Rough figures, taken from calculations and perturbed at random.

We consider the complex formed by B incorporated on the C sublattice and F at an interstitial site in 4H-silicon carbide (P6₃mc), for which the approximate hybrid DFT (HSE06) binding energy of the complex for neutral defects (positive if bound) is about 3.00 eV.
Applied to the complex formed by C incorporated on the S sublattice and C incorporated on the S sublattice in tungstenite (tungsten disulfide) (P6₃/mmc), approximate hybrid DFT (HSE06) gives the binding energy of the complex for neutral defects (positive if bound) as about 0.31 eV.
Estimated binding energy of the complex for neutral defects (positive if bound) for the complex formed by As incorporated on the Te sublattice and In incorporated on the Cd sublattice in sphalerite-type cadmium telluride (approximate hybrid DFT (HSE06)): about 2.20 eV.
In the case of the complex formed by Cl incorporated on the O sublattice and H at an interstitial site in sapphire (alumina), the binding energy of the complex for neutral defects (positive if bound) from approximate hybrid DFT (HSE06) is 3.50 eV.
When Cl on Te's site next to Cl on Te's site in ZnTe (F-43m) (remark: the host may rearrange around Cl_Te–Cl_Te(0)) is treated with approximate hybrid DFT (HSE06), the binding energy of the complex for neutral defects (positive if bound) is about 1.7 eV.
In the case of C on N's site next to O on N's site in wurtzite AlN (P63mc), the binding energy of the complex for neutral defects (positive if bound) from approximate hybrid DFT (HSE06) is about 3.86 eV.
Checked the approximate hybrid DFT (HSE06) binding energy of the complex for neutral defects (positive if bound) for the complex formed by C incorporated on the O sublattice and Sr incorporated on the Hf sublattice in ferroelectric orthorhombic hafnium oxide and got about 5.6 eV.
Checked the approximate hybrid DFT (HSE06) binding energy of the complex for neutral defects (positive if bound) for the complex formed by Ga incorporated on the Sn sublattice and In incorporated on the Sn sublattice in rutile tin dioxide (remark: the host may rearrange around Ga_Sn–In_Sn(0)) and got 0.83 eV.
Checked the approximate hybrid DFT (HSE06) binding energy of the complex for neutral defects (positive if bound) for Li on Al's site next to Sc on Al's site in wurtzite AlN (P63mc) and got about -0.1 eV.
Note on the complex formed by a Ga vacancy and H at an interstitial site in zinc-blende gallium phosphide (F-43m) (remark: v_Ga can rearrange into a lower defect): binding energy of the complex for neutral defects (positive if bound) with approximate hybrid DFT (HSE06) is about 3.58 eV.
This section concerns Cd on Ga's site next to Si on Ga's site in wurtzite GaN (P63mc), whose binding energy of the complex for neutral defects (positive if bound) in approximate hybrid DFT (HSE06) is 3.30 eV.
For the complex formed by Bi on a lattice site and O at an interstitial site in diamond cubic silicon (Fd-3m), the binding energy of the complex for neutral defects (positive if bound) expected from approximate hybrid DFT (HSE06) is about -0.36 eV.
Checked the approximate hybrid DFT (HSE06) binding energy of the complex for neutral defects (positive if bound) for the complex formed by Cd incorporated on the In sublattice and O incorporated on the P sublattice in zinc-blende indium phosphide (F-43m) and got about 1.8 eV.
We report the approximate hybrid DFT (HSE06) binding energy of the complex for neutral defects (positive if bound) for F on O's site next to N on O's site in alpha-quartz GeO2 (P3121) (remark: F_O–N_O(0) has rearranged away from the named sites) as 4.20 eV.
Note that the approximate hybrid DFT (HSE06) binding energy of the complex for neutral defects (positive if bound) for the complex formed by La incorporated on the Hf sublattice and La incorporated on the Hf sublattice in ferroelectric orthorhombic hafnium oxide is 0.57 eV.
The approximate hybrid DFT (HSE06) prediction for the binding energy of the complex for neutral defects (positive if bound) of the complex formed by In incorporated on the Hf sublattice and Lu incorporated on the Hf sublattice in monoclinic hafnium oxide (remark: the host may rearrange around In_Hf–Lu_Hf(0)) is about 1.6 eV.
The approximate hybrid DFT (HSE06) result for the binding energy of the complex for neutral defects (positive if bound) of the complex formed by H at an interstitial site and H at an interstitial site in CuAu-I ordered In₀.₅Ga₀.₅As (ordered alloy) is 1.49 eV.
At the approximate hybrid DFT (HSE06) level, the binding energy of the complex for neutral defects (positive if bound) for Sc on Si's site next to interstitial F in 4H-SiC (P63mc) is 3.2 eV.
